# Surrogate-model predictions for materials that may not exist

formula  space group  system  method  remark  result
Hg2In30O46(O2)  P1  -  ML-r2SCAN meta-GGA  -  static dielectric constant κ 16
trigonal ZnCoGe  P$\bar{3}$m1, no. 164  single Co ↔ Zn site swap, charge: 0  ML-r2SCAN meta-GGA  -  total energy change on exchanging the positions of two nearby atoms 0.8 eV
Pm-3m KNiF3(100) on I-4 BAsO4(100)  -  -  ML-r2SCAN+rVV10 with HSE06 band edges  -  valence band offset (KNiF$_3$ relative to BAsO$_4$) 3.7 eV
ScNiSb(110) with a Nb$_5$Si$_3$(100) overlayer  -  -  ML-r2SCAN+rVV10 with HSE06 band edges  this method failed a lab check  n-SBH 0.3 eV
a-SiO$_2$/(In,Th)O$_x$/a-HfO$_2$ (In:Th = 50:50 in the interlayer)  -  -  ML-r2SCAN meta-GGA  a learned potential made the glass; this method failed a lab check; the HfO2 is largely crystalline  threshold voltage shift -0.21 V
1L PdSe$_2$ on a Nb(100) electrode  -  -  ML-r2SCAN+rVV10  -  work of separation without relaxation 6.2 J/m2
(0 0 1) tetragonal SrCdBi$_2$ surface  I4/mmm, no. 139  -  ML-r2SCAN+rVV10  -  electron work function 4.3 eV
amorphous Se$_{0.35}$S$_{0.24}$Sb$_{0.21}$Ga$_{0.2}$  -  -  ML-r2SCAN+D3  a learned potential made the glass  formation energy E$_f$ -0.4 eV atom⁻¹
tetragonal Sc$_2$AlGe$_2$  P4/mbm, no. 127  -  ML-r2SCAN meta-GGA  -  predicted E$_g$ 0.0 eV
GaAs$_{0.125}$P$_{0.625}$Sb$_{0.25}$/InAlP (In fraction 0.5) heterojunction, pseudomorphic on Ge(110)  -  -  ML-HSE06+SOC  this method failed a lab check  valence band offset (GaAs$_{0.125}$P$_{0.625}$Sb$_{0.25}$ relative to In$_{0.5}$Al$_{0.5}$P) 0.8 eV
monoclinic La$_8$Ti$_5$V$_3$O$_{28}$  C2, no. 5  -  ML-r2SCAN+U  -  m$_h$* 13 m₀
Co$_{0.68}$Zr$_{0.2}$P$_{0.12}$ glass  -  -  ML-r2SCAN meta-GGA  a learned potential made the glass  density (d) 7.9 g cm⁻³